Approximate values: calculated results with some random noise added.

The table lists the approximate HSE (2+/0) transition level above the valence band for Si on Y's site next to Zr on Y's site in cubic Y2O3 (Ia-3) as 4.5 eV.
Approximate r²SCAN puts the (-/3-) transition level above the valence band for an interstitial fluorine atom complexed with a magnesium substitutional on silicon in 4H-SiC (P6₃mc) at 2.05 eV.
For the lowest site segregation energy ΔE_seg of a solid solution of technetium in copper at a temperature of 500 K, approximate r²SCAN yields about -0.27 eV.
Entry for the GaSb₀.₆₈₇₅As₀.₃₁₂₅–AlSb₀.₄₃₇₅As₀.₅₆₂₅ heterointerface (substrate: AlAs₀.₅₆₂₅Sb₀.₄₃₇₅(001)): approximate HSE06 with spin–orbit coupling conduction band lineup (second layer measured from the first layer) = 0.29 eV.
Note on a vacant phosphorus site in 3C-GaP (remark: v_P can rearrange into a lower defect): metastable (0/-) acceptor level below the conduction band with approximate HSE is about 1.2 eV.
The predicted association energy (positive if bound) for neutral pair from neutral constituents for an interstitial carbon atom complexed with a platinum substitutional in c-Si (remark: Pt_Si–C_i(0) can rearrange into a lower defect; the host may rearrange around Pt_Si–C_i(0); Pt_Si–C_i can rearrange into a lower defect), using approximate HSE, is 1.92 eV.
System: Sn_Si at the a-Ti₀.₃₃Si₀.₆₇/Si contact (plane 2, site 2, 4 Si neighbours, sample 4); functional: approximate r2SCAN (VASP, unrelaxed); E_seg (bulk → site): about 0.1 eV.
The approximate HSE number for the association energy (positive if bound) for neutral pair from neutral constituents of an interstitial hydrogen atom complexed with a fluorine substitutional on oxygen in α-BeO is about 5.2 eV.
What does approximate HSE06 with spin–orbit coupling give for the ΔΦ_Bn of the Si/amorphous Hf₀.₅₀Si₀.₅₀ interface (sample 4) with In in place of Si at site 4 of layer 2 (neighboring atoms: 1 Hf and 4 Si)? 0.10 eV.
The approximate r²SCAN data give the energy of the lowest-lying structure found with net charge -2 and pair distance 4.36 Å, referenced to the closest pair for a nitrogen substitutional on oxygen complexed with a lanthanum substitutional on hafnium in baddeleyite-type HfO₂ as -0.32 eV.
Method: approximate r²SCAN; property: 3D migration barrier; structure: In migration by the vacancy mechanism in TaC (Fm-3m, rock-salt, on Ta's site, paired with a vacancy of Ta); value: 5.48 eV.
The approximate r2SCAN+rVV10 with HSE06 band edges data give the conduction band lineup (film measured from the substrate) for the I4̄ ZnGa₂S₄(100)/Pmc2₁ AlInN₂(010) [wurtzite (10-10)] heterointerface as 1.1 eV.
For P6/mmm NbB₂(0001) deposited on P31c Si₃N₄(101̄0) (remark: this method failed a lab check: work of separation), the approximate r2SCAN+rVV10 work of separation (WoS) is about 3.60 J/m².
The approximate HSE result for the association energy (positive if bound) for Ga(Al)× + La(Al)•• → (Ga(Al)-La(Al))•• of a lanthanum substitutional on aluminum complexed with a gallium substitutional on aluminum in sapphire (Al₂O₃) is about 0.4 eV.
The approximate r²SCAN prediction for the metastable (0/-) acceptor level above the valence band of a silicon substitutional on lanthanum complexed with a nitrogen substitutional on oxygen in hexagonal La₂O₃ (P3̄m1) is 3.91 eV.
What does approximate r2SCAN+rVV10 with HSE06 band edges give for the conduction band lineup (top layer measured from the bottom layer) of a PtS₂/ZrS₂ van der Waals heterostructure? about 1.2 eV.
